ML estimates for known or invented materials (not simulated directly)

Compound  Theory  Remark  n-type barrier height [eV]
film of Cu3Se2 on GaN(0001)  ML-r2SCAN with HSE06 band edges  this method failed a lab check  0.52